Values estimated by a neural network for real and hypothetical materials (not simulated directly):

- Bi2TeS2 [R3m, No. 160], substitutional C on the Bi site (C_Bi): ML-r²SCAN+rVV10 with HSE06 band edges (remark: further charges may be stable) (0/−) CTL below the CBM 0.6 eV